# Machine-learning estimates for known or invented materials

La5Ir3Al2 (I2_13, No. 199) by ML-DFT-r2SCAN -> estimated band gap 0.00 eV
Ir4Ge (P-3m1) by ML-DFT-r2SCAN -> estimated band gap 0.00 eV
TiMn6Al6 (Imm2) by ML-DFT-r2SCAN -> estimated band gap 0.00 eV
Ca5VP4 (Pmc21) by ML-DFT-r2SCAN -> estimated band gap 0.41 eV
TaNb2W5 (I4/mmm) by ML-DFT-r2SCAN -> estimated band gap 0.00 eV
Sc5NiIn2 (P-3m1, No. 164) by ML-DFT-r2SCAN -> estimated band gap 0.00 eV
CsNiAsO4 (R-3) by ML-r²SCAN+U -> estimated band gap 3.80 eV
BaPtZnSi (R3m, No. 160) by ML-DFT-r2SCAN -> estimated band gap 0.00 eV